Task: estimate the ML-r2SCAN result for a neutral vacancy on the antimony sublattice (V_{Sb}) in tetragonal TlSbSe2 in I-42d (Sb-rich).
Answer: unrelaxed formation energy 1.7 eV

Task: estimate the ML-r2SCAN result for a neutral vacancy on the manganese sublattice (V_{Mn}) in orthorhombic MnTiP in Pnma (Mn-rich).
Answer: unrelaxed formation energy 1.6 eV

Q: What does ML-r2SCAN give for a neutral vacancy on the vanadium sublattice (v_{V}) in cubic Co20V3B6 in Fm-3m (V-rich)?
A: The unrelaxed formation energy is 2.8 eV.

Task: estimate the ML-r2SCAN result for a neutral vacancy on the copper sublattice (V_{Cu}) in cubic CuFe3 in Pm-3n (Cu-rich).
Answer: unrelaxed formation energy 1.8 eV

Task: estimate the ML-r²SCAN+rVV10 result for a neutral vacancy on the sulfur sublattice (V_{S}) in orthorhombic CuSbS2 (copper antimony disulfide) in Pnma (S-rich).
Answer: unrelaxed formation energy 2.7 eV

Task: estimate the ML-r2SCAN result for a neutral vacancy on the tantalum sublattice (V_{Ta}) in tetragonal FeNb2TaP4N2 in P-4m2 (Ta-rich).
Answer: unrelaxed formation energy 6 eV

Task: estimate the ML-r2SCAN result for a neutral vacancy on the gold sublattice (V_{Au}) in orthorhombic Au3Ge in Pmmn (Au-rich).
Answer: unrelaxed formation energy 0.5 eV

Task: estimate the ML-r2SCAN result for a neutral vacancy on the rhodium sublattice (V_{Rh}) in tetragonal Ga3Rh in P4_2/mnm (Rh-rich).
Answer: unrelaxed formation energy 3.2 eV